Estimates from a network trained on simulations for known or invented materials (not simulated directly):

Calculations on monoclinic Ti₂NbO₅ (Cc) with ML-r2SCAN+U shifted to the HSE06 gap yield an estimated onset–gap separation (E_onset − E_gap) of 0.15 eV. With ML-r2SCAN+U shifted to the HSE06 gap, we obtain for Mn(CO3)2 (P21/c) an estimated onset–gap separation (E_onset − E_gap) of 0.15 eV. With ML-r2SCAN+rVV10 shifted to the HSE06 gap, we obtain for monoclinic RuFCl₃ (C2/m) an estimated onset–gap separation (E_onset − E_gap) of 0.12 eV. Calculations on monoclinic P₂₀W₂S₃O₃₀ (P2₁/c) with ML-r2SCAN+rVV10 shifted to the HSE06 gap yield an estimated onset–gap separation (E_onset − E_gap) of 0.11 eV. With ML-r2SCAN shifted to the HSE06 gap, we obtain for monoclinic CsPaTeO₆ (P2₁/m) an estimated onset–gap separation (E_onset − E_gap) of 0.42 eV. With ML-r2SCAN shifted to the HSE06 gap, we obtain for trigonal NaMgGaF₆ (P-31c) an estimated onset–gap separation (E_onset − E_gap) of 0.12 eV. With ML-r2SCAN shifted to the HSE06 gap, we obtain for tetragonal Ba₄As₂S (I-42d) an estimated onset–gap separation (E_onset − E_gap) of 0.08 eV. Calculations on monoclinic Sr₂ZrF₈ (C2/m) with ML-r2SCAN shifted to the HSE06 gap yield an estimated onset–gap separation (E_onset − E_gap) of 0.16 eV. With ML-r2SCAN+rVV10 shifted to the HSE06 gap, we obtain for TlYSe4 (P4/nbm) an estimated onset–gap separation (E_onset − E_gap) of 1.31 eV. With ML-r2SCAN+rVV10 shifted to the HSE06 gap, we obtain for InBr2Cl (Pnna) an estimated onset–gap separation (E_onset − E_gap) of 0.18 eV. With ML-r2SCAN shifted to the HSE06 gap, we obtain for monoclinic Rb₂HfW₃O₁₂ (C2) an estimated onset–gap separation (E_onset − E_gap) of 0.18 eV. Calculations on monoclinic BaCS₂O₈ (C2) with ML-r2SCAN+U shifted to the HSE06 gap yield an estimated onset–gap separation (E_onset − E_gap) of 0.27 eV. Calculations on KSbO(NO3)2 (Cmcm) with ML-r2SCAN+rVV10 shifted to the HSE06 gap yield an estimated onset–gap separation (E_onset − E_gap) of 0.11 eV. Calculations on Ba2OS (Cmc21) with ML-r2SCAN+rVV10 shifted to the HSE06 gap yield an estimated onset–gap separation (E_onset − E_gap) of 0.19 eV. Calculations on CdAl2Br8 (C2/m) with ML-r2SCAN+rVV10 shifted to the HSE06 gap yield an estimated onset–gap separation (E_onset − E_gap) of 0.18 eV. Calculations on SnH2F2 (Im-3m) with ML-r2SCAN+rVV10 shifted to the HSE06 gap yield an estimated onset–gap separation (E_onset − E_gap) of 0.40 eV. With ML-r2SCAN shifted to the HSE06 gap, we obtain for trigonal RbNaPbF₆ (P-31c) an estimated onset–gap separation (E_onset − E_gap) of 0.16 eV. With ML-r2SCAN shifted to the HSE06 gap, we obtain for tetragonal Na₃BeF₅ (I4/mcm) an estimated onset–gap separation (E_onset − E_gap) of 0.21 eV. With ML-r2SCAN shifted to the HSE06 gap + SOC, we obtain for trigonal Li₄YCu₄TeAuO₇ (P3) an estimated onset–gap separation (E_onset − E_gap) of 0.22 eV. Calculations on triclinic C₆H₆AgN₃O₅ (P-1) with ML-r2SCAN+rVV10 shifted to the HSE06 gap yield an estimated onset–gap separation (E_onset − E_gap) of 0.10 eV. Calculations on triclinic Sr₂Mg₂CdF₁₀ (P-1) with ML-r2SCAN shifted to the HSE06 gap yield an estimated onset–gap separation (E_onset − E_gap) of 0.25 eV. Calculations on monoclinic Ca₄GeSiO₈ (P2₁/m) with ML-r2SCAN+rVV10 shifted to the HSE06 gap yield an estimated onset–gap separation (E_onset − E_gap) of 0.29 eV. Calculations on monoclinic KNpV₂O₈ (C2/m) with ML-r2SCAN shifted to the HSE06 gap yield an estimated onset–gap separation (E_onset − E_gap) of 0.19 eV. With ML-r2SCAN+rVV10 shifted to the HSE06 gap, we obtain for C8H15FN6O4Se (P-1) an estimated onset–gap separation (E_onset − E_gap) of 0.06 eV. Calculations on trigonal Ba₄ZrTi₃Te₄O₂₄ (P-31c) with ML-r2SCAN shifted to the HSE06 gap yield an estimated onset–gap separation (E_onset − E_gap) of 0.38 eV. With ML-r2SCAN+U+rVV10 shifted to the HSE06 gap, we obtain for monoclinic InF₂ (C2/m) an estimated onset–gap separation (E_onset − E_gap) of 0.43 eV. With ML-r2SCAN shifted to the HSE06 gap, we obtain for triclinic Gd₈Y₄Al₁₇Si₃O₄₅N₃ (P1) an estimated onset–gap separation (E_onset − E_gap) of 0.14 eV. Calculations on monoclinic Sr₃Mn₂GeS₂O₇ (P2₁) with ML-r2SCAN shifted to the HSE06 gap yield an estimated onset–gap separation (E_onset − E_gap) of 0.32 eV. Calculations on rhombohedral Mg₃Mn₂F₁₀ (R3m) with ML-r2SCAN shifted to the HSE06 gap yield an estimated onset–gap separation (E_onset − E_gap) of 1.26 eV. With ML-r2SCAN shifted to the HSE06 gap, we obtain for monoclinic GdY₁₇FeGa₅O₃₆ (Cm) an estimated onset–gap separation (E_onset − E_gap) of 0.37 eV. Calculations on tetragonal CaBiSe₂F (P4/nmm) with ML-r2SCAN shifted to the HSE06 gap + SOC yield an estimated onset–gap separation (E_onset − E_gap) of 0.00 eV. Calculations on monoclinic In₃NpF₇ (Cm) with ML-r2SCAN shifted to the HSE06 gap yield an estimated onset–gap separation (E_onset − E_gap) of 0.15 eV.